Surrogate-model predictions for materials that may not exist.

At the ML-r²SCAN level, Ca1 Nb1 Ru2 [P4/mmm, No. 123] shows an absorptive part of the interband relative permittivity at 3 eV of 19.3. According to ML-r²SCAN, Si3Pt5 [Cmmm] has an absorptive part of the interband relative permittivity at 3 eV of 16.2. At the ML-r²SCAN level, Dy1 Ru1 Si2 [P21/m, No. 11] shows an absorptive part of the interband relative permittivity at 3 eV of 13.4. According to ML-r²SCAN, Dy1 Pt2 Si2 [I4/mmm, No. 139] has an absorptive part of the interband relative permittivity at 3 eV of 9.5.